Calculated results with some random noise added

| formula | space group | system | method | remark | result |
|---|---|---|---|---|---|
| bixbyite Y2O3 | Ia-3 | H_i migration, +1 charge state | approximate hybrid DFT (HSE06) | - | migration barrier (in all three dimensions) 0.78 eV |
| bixbyite In2O3 | Ia-3 | Ga_In–Si_In center | approximate hybrid DFT (HSE06) | - | binding energy (positive if they attract) (Ga_In(+1) + Si_In(+1) → Ga_In–Si_In(+2)) 0.19 eV |
| 2H-WSe2 | - | Mo_W–v_W center | approximate hybrid DFT (HSE06) | - | transition level above valence band (0/-1) 0.5 eV |
| sinoite (Si2N2O) | - | N_O–H_i center | approximate hybrid DFT (HSE06) | - | binding energy (positive if they attract) (Fermi level at the conduction band's bottom) -0.38 eV |
| InP | - | Be_In–Zn_In center | approximate hybrid DFT (HSE06) | the host may rearrange around Be_In–Zn_In(0) | transition level above valence band (0/-2) 0.84 eV |
| α-quartz SiO2 | P3221 | As on Si's site next to N on O's site | approximate hybrid DFT (HSE06) | - | binding energy (positive if they attract) (between neutral defects) 3.57 eV |
| MgO | - | N_O–v_Mg center | approximate hybrid DFT (HSE06) | N_O–v_Mg can rearrange into a lower defect | transition level above valence band (-1/-2) 2.35 eV |
| α-Al2O3 | - | Mg_Al–v_Al center | approximate hybrid DFT (HSE06) | Mg_Al–v_Al(+2) can rearrange into a lower defect; the host may rearrange around Mg_Al–v_Al(+2); Mg_Al–v_Al can rearrange into a lower defect; v_Al(+3) can rearrange into a lower defect; the host may rearrange around v_Al(+3); v_Al can rearrange into a lower defect | binding energy (positive if they attract) (Fermi level at the valence band's top) 0.69 eV |
| rutile GeO2 | P42/mnm | Li_i migration, +1 charge state | approximate DFT (r2SCAN) | - | migration barrier (along [0 0 1]) 0.22 eV |
| cubic diamond (C) | - | Al_C–v_C center | approximate hybrid DFT (HSE06) | - | transition level above valence band (0/-1) 1.27 eV |
| zircon-type HfSiO4 | I41/amd | O-vacancy-assisted migration of O-site Cl, +3 charge state | approximate hybrid DFT (HSE06) | - | migration barrier (in all three dimensions) 3.49 eV |
| HfZrO4 | Pc | vacancy of Hf next to a vacancy of O, an ordered alloy | approximate hybrid DFT (HSE06) | the host may rearrange around v_Hf–v_O(+2); a lower state of v_Hf–v_O(+2) may be missing; v_Hf(0) can rearrange into a lower defect; the host may rearrange around v_Hf(0); v_Hf can rearrange into a lower defect | binding energy (positive if they attract) (v_Hf(0) + v_O(+2) → v_Hf–v_O(+2)) 1.58 eV |
| monoclinic HfO2 | P21/c | Ca on Hf's site next to Ta on Hf's site | approximate hybrid DFT (HSE06) | - | binding energy (positive if they attract) (Ca_Hf(-2) + Ta_Hf(0) → Ca_Hf–Ta_Hf(-2)) 0.08 eV |
| monoclinic ZrO2 | P21/c | C_i migration, +4 charge state | approximate DFT (r2SCAN) | - | migration barrier (along [0 0 1]) 0.63 eV |
| zincblende BAs | F-43m | Hf_i migration, +2 charge state | approximate hybrid DFT (HSE06) | - | migration barrier (in all three dimensions) 2.33 eV |
| 2H-MoS2 | P63/mmc | W_Mo–v_Mo center | approximate hybrid DFT (HSE06) | - | binding energy (positive if they attract) (W_Mo(0) + v_Mo(-2) → W_Mo–v_Mo(-2)) -0.23 eV |